# Values estimated by a neural network (not calculations)

With ML-DFT (r2SCAN), we obtain for SrCu3Ag2 (space group P6/mmm) a bulk resistivity at room temperature of 8.0 μΩ cm. Calculations on LuMgCo2 (space group Pmma) with ML-DFT (r2SCAN) yield a bulk resistivity at room temperature of 27.1 μΩ cm.